Estimates, from a fitted model

Mo3Ni's ML-estimated volume modulus is 280 GPa.

ordered Ga0.25Al0.75Sb is described by an ML-estimated bulk modulus of 54 GPa.

Hint: Al0.8Co6.32Fe0.044W0.836 has an ML-estimated bulk modulus B of 220 gigapascals.

The ML-estimated bulk modulus B of AgScS2 is 63 GPa.

The ML-estimated bulk modulus of SrCr2(Ta2O7)2 is on the order of 240 GPa.

CsAg2Se2 shows an ML-estimated bulk modulus B of around 27.7 GPa.